Properties predicted by machine learning for possibly hypothetical materials (not first-principles results)

ML-BEEF-vdW, on RPBE's structures run on ZrSe [P4/nmm], (001) surface finished: E_ads(O) from BEEF-vdW = -0.39 eV
ML-BEEF-vdW, on RPBE's structures run on (001) intermetallic IrCo surface [P4/nmm, No. 129] finished: BEEF-vdW-computed energy of adsorption for CO = -1.50 eV
an ML model of the study of adsorption in HSE06 (starting from r²SCAN's structures) run on Ti2B2C [Cmcm], (130) surface finished: HSE06 adsorption energy of CO = -1.97 eV
ML-RPBE run on (001) Ac5SiTe4 surface [I4/m, No. 87] finished: DFT-RPBE CO adsorption energy = -0.90 eV
ML-RPBE run on (20-21) intermetallic TiGa surface [P6_3/mmc, No. 194] finished: DFT-RPBE COOH adsorption energy = -1.55 eV
an ML model of the study of adsorption in HSE06+D4 (starting from r²SCAN's structures) run on (01-1) GaB2O2F surface [P-1, No. 2] finished: HSE06-D4 E_ad of O = 0.90 eV
an ML model of the study of adsorption in HSE06+D4 (starting from r²SCAN's structures) run on (0001) intermetallic ZnPt9Sn4 surface [P6_3/mmc, No. 194] finished: CO adsorption energy (HSE06+D4) = -1.70 eV
an ML model of the study of adsorption in HSE06 (starting from r²SCAN's structures) run on MoFeP (molybdenum iron phosphide) [Pnma, No. 62], (100)-oriented surface finished: ΔE_S* (HSE06) = -2.44 eV
ML-r2SCAN run on Si4GaN2 [Cmcm], (130) surface finished: chlorine adsorption energy calculated with the r²SCAN functional = -1.79 eV
an ML model of the study of adsorption in HSE06 (starting from r²SCAN's structures) run on Fe2CoB (iron cobalt boride) [Pnma, No. 62], (101)-oriented surface finished: ΔE_H* (HSE06) = -0.77 eV
an ML model of the study of adsorption in HSE06 (starting from r²SCAN+rVV10's structures) run on (103) intermetallic ZrCr2Al4 surface [I4/mmm, No. 139] finished: HSE06 adsorption energy of CO = -1.88 eV
ML-RPBE run on Na4W5S20 (sodium tungsten sulfide) [P6_3mc, No. 186], (10-10)-oriented surface finished: DFT (RPBE) adsorption energy for O* = 1.20 eV
an ML model of the study of adsorption in HSE06+D4 (starting from r²SCAN's structures) run on (100) Ti2InNiP3PtO16 surface [P2_1, No. 4] finished: CO adsorption energy (HSE06+D4) = -1.40 eV
ML-RPBE run on Ca2LaZn2Ge2 (calcium lanthanum zinc germanide) [R-3m, No. 166], (0001)-oriented surface finished: DFT (RPBE) adsorption energy for H* = -0.52 eV
an ML model of the study of adsorption in HSE06 (starting from r²SCAN's structures) run on (0001) intermetallic Pd5In4 surface [P-3m1, No. 164] finished: ΔE_H* (HSE06) = -0.16 eV
ML-RPBE run on SrRuO3 (strontium ruthenium oxide) [P6_3/mmc, No. 194], (10-10)-oriented surface finished: DFT-RPBE CH3 adsorption energy = 0.42 eV